Estimated by a model fitted to DFT

According to surrogate r2SCAN+rVV10, a tetragonal TiAl3 (112)/cubic Si (110) junction (remark: this method failed a lab check: work of separation) has a work of separation of 2.63 J m⁻².
At the surrogate r2SCAN+rVV10 level, the interface between Ce (001) and SrO (001) (remark: this method failed a lab check: a work of adhesion's change between two substrates) shows a work of separation of 1.1 J m⁻².
At the surrogate r2SCAN+rVV10 level, a rhombohedral ZnPtF6 (01-12)/orthorhombic perovskite NaMgF3 (001) junction shows a work of separation of 0.96 J m⁻².
According to surrogate r2SCAN+rVV10, CuAu(101) on TiAl-ended Ti3AlN(001) (antiperovskite structure) (remark: this method has passed no lab check, and failed one on pairs that react) has a work of separation of 2.97 J m⁻².
At the surrogate r2SCAN+rVV10 level, a hexagonal Be (0001)/cubic Cu3Au (100) junction shows a work of separation of 3.54 J m⁻².
According to surrogate r2SCAN+rVV10, a tetragonal NbP (001)/monoclinic ZrTe3 (001) junction has a work of separation of 2.29 J m⁻².
According to surrogate r2SCAN+rVV10, a hexagonal Nb3Te4 (10-10)/hexagonal C (0001) junction has a work of separation of 0.57 J m⁻².
According to surrogate r2SCAN+rVV10, a tetragonal V8N (100)/rhombohedral CuInO2 (11-20) junction (remark: this method failed a lab check: work of separation) has a work of separation of 3.71 J m⁻².
According to surrogate r2SCAN+rVV10, Na(110) on Li3PO4(110) (lithiophosphate structure) (remark: this method failed a lab check: a work of adhesion's change between two substrates) has a work of separation of 0.37 J m⁻².
According to surrogate r2SCAN+rVV10, a hexagonal MgB2 (10-11)/trigonal MgAl2C2 (0001) junction (remark: this method failed a lab check: work of separation) has a work of separation of 1.84 J m⁻².
According to surrogate r2SCAN+rVV10, P63/mmc Mg(10-10) on Pm-3m TbHg(110) has a work of separation of 1.66 J m⁻².
According to surrogate r2SCAN+rVV10, Im-3m Na(111) on P63/mmc NiSb(0001) has a work of separation of 1.44 J m⁻².
According to surrogate r2SCAN+rVV10, a cementite-type Cr3C (010)/face-centered cubic Th (111) junction has a work of separation of 3.74 J m⁻².
According to surrogate r2SCAN+rVV10, a hexagonal Mg (0001)/cubic Na2Se (110) junction (remark: this method failed a lab check: work of separation) has a work of separation of 0.47 J m⁻².
According to surrogate r2SCAN+rVV10, a tetragonal NbP (001)/tetragonal BaS3 (001) junction (remark: this method failed a lab check: work of separation) has a work of separation of 2.84 J m⁻².
At the surrogate r2SCAN+rVV10 level, Fm-3m Ag(111) on P42/mnm RuO2(100) shows a work of separation of 1.27 J m⁻².
At the surrogate r2SCAN+rVV10 level, a TiSi2 (001) (Fddd)/monoclinic MgV2O6 (001) junction (remark: this method failed a lab check: work of separation) shows a work of separation of 1.35 J m⁻².
According to surrogate r2SCAN+rVV10, P4/mmm CoPt(100) on Fm-3m CaF2(111) (remark: this method failed a lab check: work of separation) has a work of separation of 0.64 J m⁻².
According to surrogate r2SCAN+rVV10, a matlockite-type BaHBr (001)/NaCl-type NaI (100) junction has a work of separation of 0.47 J m⁻².
At the surrogate r2SCAN+rVV10 level, an orthorhombic NiSi (111)/orthorhombic CaCl2 (100) junction (remark: this method failed a lab check: work of separation) shows a work of separation of 0.51 J m⁻².
At the surrogate r2SCAN+rVV10 level, a tetragonal CoPt (001)/tetragonal LaCuOS (101) junction (remark: this method failed a lab check: work of separation) shows a work of separation of 2.27 J m⁻².
According to surrogate r2SCAN+rVV10, R32 Ni3S2(10-11) on I4/mmm Ba2ZrO4(001) (remark: this method failed a lab check: work of separation) has a work of separation of 1.29 J m⁻².
At the surrogate r2SCAN+rVV10 level, P63/mmc Cr2AlC(0001) on P21/c HfO2(10-1) (remark: this method failed a lab check: work of separation) shows a work of separation of 2.01 J m⁻².
At the surrogate r2SCAN+rVV10 level, a tetragonal Sn (110)/orthorhombic Na2PtO2 (010) junction (remark: this method failed a lab check: work of separation) shows a work of separation of 0.89 J m⁻².